{"compound": "SrAg2O2", "space_group": "I4_1/amd", "method": "ML-r²SCAN+rVV10", "remark": "without LO-TO splitting", "highest Γ-point phonon frequency [cm⁻¹]": 540}
{"compound": "Ga (010)/ZrSiO4 (101) (zircon structure) stack", "method": "ML-r²SCAN+rVV10 with HSE06 band edges", "Schottky barrier height for electrons [eV]": 2.5}
{"compound": "Sr9Mg3AlSi8Ni3", "space_group": "F-43m", "method": "ML-DFT (r2SCAN)", "estimated E_g [eV]": 0.0}
{"compound": "La in Al at 800 K", "method": "ML-DFT (r2SCAN)", "free energy of solute segregation to grain boundaries [eV]": -1.8}
{"compound": "Mn2ScO6", "space_group": "P4_2/mnm", "method": "ML-DFT (r2SCAN)", "ΔH_f [eV/atom]": -2.3}
{"compound": "hexagonal CdS (11-20)/rhombohedral Sb2Te3 (0001)", "method": "ML-r²SCAN+rVV10", "remark": "this method failed a lab check", "interfacial work of separation [J/m2]": 0.3}
{"compound": "Hf4CoGa (331) surface", "space_group": "F-43m", "method": "ML-DFT (r2SCAN)", "E_surf [J/m2]": 2.0}
{"compound": "Y3Ti2N6 (107) surface", "space_group": "I4/mmm", "method": "ML-DFT (r2SCAN)", "E_surf [J/m2]": 1.3}
{"compound": "wurtz-stannite Cu2HgSiSe4", "system": "zinc at an interstitial site, under the most favorable growth conditions for the defect", "method": "ML-r²SCAN with HSE06 band edges", "remark": "further charges may be stable", "formation energy (E_F = E_g/2) [eV]": 2.0}
{"compound": "amorphous Au62Hf38 oxide", "method": "ML-r²SCAN+rVV10", "remark": "a learned potential made the glass", "mass density (ρ) [g/cm³]": 9.3}
{"compound": "Ta2V3C4 (11-1) surface", "space_group": "C2/m", "method": "an ML model of the study of adsorption in HSE06+D4 (starting from r²SCAN's structures)", "adsorption energy of oxygen from HSE06 with the D4 dispersion correction [eV]": -1.5}
{"compound": "MgS0.3125Te0.6875/Cd0.125Mg0.875Se on MgS0.5Se0.5(001)", "method": "ML-HSE06 + SOC", "remark": "this method failed a lab check", "E_v(first layer) - E_v(second layer) [eV]": 1.1}